formula  space group  theory  conduction-band effective mass [m0]
La₃BiO₄Cl₄  Amm2  ML-r2SCAN meta-GGA  1.4
GaAs(PO₄)₂  P2₁  ML-r2SCAN meta-GGA  1.7
AcTiTaO₆  Cm  ML-r2SCAN meta-GGA  4
Cu₂ZrBr₆  P2₁/c  ML-r²SCAN+rVV10  2.0
AlZn₂S₅  Pa3̄  ML-r2SCAN meta-GGA  1.5
K₃CoF₆ (potassium hexafluorocobaltate(III))  Immm  ML-r²SCAN+U  40
NaGeSi₂BO₈  P1̄  ML-r²SCAN+rVV10  0.6
CrTiVO6  P-4m2  ML-r²SCAN+U  1.7
K₄RbCuO₂Se  Cm  ML-r²SCAN+rVV10  0.6
Y₁₁Al₂₀MoO₄₈  F222  ML-r2SCAN meta-GGA  4
Rb2TeSeS  Pcca  ML-r²SCAN+rVV10  0.6
Cu₃GaTi₂S₆  P1̄  ML-r2SCAN meta-GGA  1.3